Machine-learning estimates for real and hypothetical materials

Task: estimate the ML-r2SCAN+rVV10 result for Ag3 Br1 S3 Te1 in R3m.
Answer: me* 0.41 mₑ

Q: What does ML-r²SCAN give for Li2BiAlTe4 in P2/c?
A: The static relative permittivity is 50.2.

Q: What does ML-r²SCAN give for Sr5Mg19Si12 in P-62m?
A: The predicted band gap is 0.00 eV.

Task: estimate the ML-HSE result for As18Ge22S39Se21 glass (remark: a learned potential made the glass).
Answer: predicted bandgap energy with band tails omitted 2.58 eV

Q: What does ML-r²SCAN give for Ba2As2O5 in P21/c (remark: without LO-TO splitting)?
A: The ω_max(Γ) is 751 cm-1.

Task: estimate the ML-r2SCANh result for Be3 Ge2 Na2 S8 in I-42m.
Answer: high-frequency dielectric constant ε∞ 4.38

Q: What does ML-r²SCAN give for Al2 Ca2 Ge4 In1 La1 in R-3m?
A: The enthalpy of formation is -0.61 eV/atom.

Task: estimate the ML-r²SCAN result for Be2 Co1 Ti1 in I4/mmm.
Answer: predicted band gap 0.00 eV